# Output of a DFT surrogate for real and hypothetical materials (not simulated directly)

| formula | symmetry | case | method | remark | result |
|---|---|---|---|---|---|
| orthorhombic Zn3HgS4 | Pmn2_1, no. 31 | nitrogen on the sulfur site | an ML model of the study of a defect (r2SCAN, against HSE06's band edges) | further charges may be stable | defect formation energy at mid-gap under the most favorable growth conditions 3.30 eV |
| aluminum (111)–1L palladium diselenide interface | - | - | ML-r2SCAN+rVV10 | - | unrelaxed work of adhesion 2.28 J/m² |
| iron (110) deposited on carbon (111) (diamond structure) | - | - | ML-r2SCAN+rVV10 with HSE06 band edges | - | electron injection barrier 3.90 eV |
| tetragonal Sn2Al3LaSr2O12 | I4_1/acd, no. 142 | - | ML-r2SCAN+rVV10 | - | valence-band hole effective mass 4.0 mₑ |